C$_{10}$Pb$_8$O$_8$Zn in No. 15 by ML-r2SCAN+rVV10 → elastic constant C$_{13}$ 20 GPa
potassium silver arsenide K$_9$Ag$_3$As$_4$ in No. 121 by ML-r2SCAN+rVV10 → atomic volume 31 A^3/atom
orthorhombic Sc$_2$Te$_3$ (001)/tetragonal HgCdTe$_2$ (100) [zincblende (110)] by ML-r2SCAN+rVV10 → shortest film–substrate distance 2.9 Å
IrGeS$_3$ in No. 12 by ML-r2SCAN+rVV10 shifted to the HSE06 gap → refractive index n (λ = 589 nm) 3.6